# Neural-network predictions for real and hypothetical materials

- Cd(0001)/KBr(001): ML-r2SCAN+rVV10 with HSE06 band edges electron barrier height 2.4 eV
- barium in hexagonal close-packed cobalt at 550 K: ML-r²SCAN grain boundary segregation free energy -2.1 eV
- Ga₂AsP(001) contacted by NbPt₂: ML-r2SCAN with HSE06 band edges (remark: this method failed a lab check) electron barrier height 1.0 eV
- Ni15BaAl4 (space group I4/mmm), (001) surface: an ML model of the study of adsorption in HSE06+D4 (starting from r2SCAN's structures) HSE06+D4 adsorption energy of oxygen 0.0 eV
- YPO₄(110) on a tetragonal GeO₂(110) substrate, fit 4: ML-r2SCAN+rVV10 with HSE06 band edges barrier height for holes going from YPO₄ to GeO₂ -0.6 eV
- amorphous Co42Ba31Zr27 oxide: ML-r2SCAN+rVV10 (remark: a learned potential made the glass) gravimetric density 5.4 g/cc
- YPd9In2 (space group P4/mmm): ML-r²SCAN estimated band gap 0.0 eV
- amorphous HfO₂/crystalline MoN interface, with 4.5 interfacial O atoms per nm²: ML-r²SCAN (remark: a learned potential made the glass; this method failed a lab check) gate electrode EWF 5.1 eV
- amorphous Fe80B8Hf12: ML-r²SCAN (remark: a learned potential made the glass; the modulus is about 15% above a fully relaxed glass's) Young's modulus (Y) 138 GPa
- Hf4In3Ga4Au (space group Pmm2): ML-r²SCAN room-temperature resistivity 35 μΩ cm
- Ba3MgUS6 (space group R-3c): ML-r²SCAN bulk modulus 51 GPa
- interface between amorphous B₀.₇La₀.₃O₀.₉₁N₀.₃₉ and GaN: ML-r2SCAN with hybrid band edges (remark: a learned potential made the glass; this method failed a lab check) conduction band offset (B₀.₇La₀.₃O₀.₉₁N₀.₃₉ relative to GaN) 2.7 eV
- Mg₃SiO₅ (space group P6₃mc): ML-r²SCAN shear modulus 69 GPa
- zinc oxalate (ZnC₂O₄) (space group P2₁/c), N dopant on an O site (NO): ML-r2SCAN with HSE06 band edges (remark: further charges may be stable) (+/0) charge transition level above the VBM 1.3 eV
- BaIn₆Sn₂ (space group P4/mmm): ML-r²SCAN estimated band gap 0.0 eV
- NdMgNi4 (space group F-43m), (110) surface: ML-r²SCAN ΔE_ads(H₂O) at the r²SCAN level -0.9 eV
- C₉H₁₀BF₃Te₃P (space group P2₁): ML-r2SCAN+rVV10 electron band mass 2.2 m₀
- Al2In4AsP5 (space group P63/m): ML-r²SCAN E_f -0.4 eV/atom
- Mo2N on 4H-SiC(0001): ML-r2SCAN with HSE06 band edges (remark: this method failed a lab check) electron barrier height 1.5 eV
- La2In2Mo2Se5S6 (space group Pnma): ML-r2SCAN+rVV10 E_f -1.2 eV/atom
- face-centered cubic ruthenium, isolated Nb solute atom: ML-r²SCAN heat of solution with respect to the pure elemental solute -0.9 eV
- VIn₇O₁₂ (space group F-43m): ML-HSE06 (remark: without LO-TO splitting) highest phonon wavenumber at q = 0 (without LO–TO splitting) 681 cm^-1
- amorphous Si₀.₆₃Ta₀.₃₇O₁.₈₇₃N₀.₂₀₈: ML-HSE06 (remark: a learned potential made the glass) estimated energy gap including band tails 4.0 eV
- amorphous HfO₂/largely disordered Lu interface, with 2 interfacial O atoms per nm²: ML-r²SCAN (remark: a learned potential made the glass; this method failed a lab check) gate electrode EWF 3.4 eV